Approximate values from a learned model for possibly hypothetical materials (not calculations)

ML-r2SCAN run on K7Ti4Te25MoIr7 (Pmmn), at 300 K finished: isochoric volumetric heat capacity = 1.3 MJ/(m³ K)
ML-r2SCAN run on La2Rh4Zn3Ir (P-4m2) finished: spectral extent of optical hyperbolicity = 0.00 eV
ML-r2SCAN run on Ca2Ga4InLi3 (P-4m2) finished: cohesive energy E_c = 2.7 eV/atom
ML-r2SCAN run on AlHf2Pt9 (P4/mmm) finished: α_s (opaque sample) = 44 %